ML-r2SCAN+rVV10 with HSE06 band edges predicts that the Mo3Ge(100) (Pm-3n)/Al6Ge5(11-20) (R-3c) interface (remark: this method failed a lab check) has an electron barrier of 0.66 eV. ML-r2SCAN and r2SCAN+rVV10 predicts that ordered GaSb0.5P0.5 in I-42d, No. 122 has a static permittivity of 13.8. ML-r²SCAN gives HgC6As in P3, No. 143 a plasma frequency of 3.89 eV. ML-r²SCAN gives CaAu2(SeO4)4 in C2/m, No. 12 (remark: without LO-TO splitting) a top optical phonon of 976 cm-1. ML-r2SCAN+rVV10 gives the (10-1) surface of Bi3TeO6 in P21/m a surface energy of 0.34 J/m2. ML-r²SCAN gives the Sn–Sr antisite pair in SrSnO3 in Pnma, No. 62 (charge: 0) an energy to exchange two nearby atoms of 4.40 eV. ML-r2SCAN+U predicts that Mg4Tl3Zn2Mo3F24 in C2/c, No. 15 has an estimated band gap of 3.77 eV. ML-r²SCAN gives amorphous La71Y29 oxynitride with 26% N (remark: a learned potential made the glass) a static dielectric constant of 25.8. ML-r²SCAN predicts that Zr3AuSn3Si2 in P-62m has an energy of formation of -0.41 eV/atom. ML-r²SCAN gives the (100) Lu2In4Fe9Pd6 surface in P-1, No. 2 an adsorption energy of OOH by r2SCAN of 2.26 eV. ML-HSE06 + SOC predicts that the junction between GaSb and InAs0.875Sb0.125 grown on CdS0.4375Te0.5625(001) (remark: this method failed a lab check) has a hole barrier from the first layer into the second of 0.46 eV. ML-r²SCAN gives TiCrMnAl in F-43m, No. 216 a bulk modulus of 123 GPa. ML-r2SCAN+U predicts that Ca3Nd3Co4CuBiO16 in P-1, No. 2 (remark: 4f levels left out) has an estimated band gap of 0.62 eV. ML-r²SCAN predicts that SrAl2ZrO6 in C2/c (temperature: 300) has a mean lattice thermal conductivity with one isotope of each element at 300 K by the Boltzmann equation in r2SCAN of 4.8 W/(m K). ML-r²SCAN gives C14H26N2O8 in C2, No. 5 a mean electron mass of 5.5 m_e. ML-r²SCAN predicts that Sc3Cu4Ge2 in P-62m, No. 189 has an estimated band gap of 0.00 eV.